lithium aluminum oxide (LiAlO<sub>2</sub>) (P2<sub>1</sub>/c) / ML-r2SCAN meta-GGA / ε<sub>∞</sub> (r2SCAN) 2.60
scheelite-structured BaWO<sub>4</sub> (001) covered by Os (0001) / ML-r2SCAN+rVV10 (remark: this method failed a lab check) / reversible work per unit area to separate the interface into two free surfaces 0.86 J/m2
ML WSSe (S side down)/Ru (10-11) / ML-r2SCAN+rVV10 with HSE06 band edges (remark: this method failed a lab check) / n-type Schottky barrier height 0.74 eV
Pr2Fe2Pt (Immm) / ML-r2SCAN meta-GGA / resistivity ρ at 300 K 73 micro-ohm cm
O<sub>4</sub>PoTi (C2/c), (20-1) face / ML-r2SCAN meta-GGA / ionization energy 6.33 eV
BeMgSe<sub>2</sub> (R3m) / ML-r2SCAN+rVV10 / bulk modulus B<sub>0</sub> 63 GPa
Ca<sub>3</sub>SiO (100) (Pnma) on top of Ga<sub>2</sub>AsP (100) (P-4m2) [zincblende (110)] / ML-r2SCAN+rVV10 with HSE06 band edges / valence band offset of Ca<sub>3</sub>SiO with respect to Ga<sub>2</sub>AsP 0.66 eV
Mg5Pd3Zn (P63/m) / ML-r2SCAN meta-GGA / Drude plasma frequency 5.43 eV
Pd contact to c-BN (001) / ML-r2SCAN with HSE06 band edges (remark: this method failed a lab check) / n-type Schottky barrier height 3.58 eV
BaZnV2O7 (P21/c) / ML-r2SCAN meta-GGA / static ε<sub>r</sub> 10.6
HfS<sub>2</sub> (0001) (P-3m1) on top of AgScSe<sub>2</sub> (10-10) (P-3m1) / ML-r2SCAN+rVV10 with HSE06 band edges / valence band offset of HfS<sub>2</sub> with respect to AgScSe<sub>2</sub> -1.00 eV
HN<sub>5</sub>Y<sub>5</sub> (C2/m) / ML-r2SCAN meta-GGA / plasma energy ħω_p (r2SCAN) 2.24 eV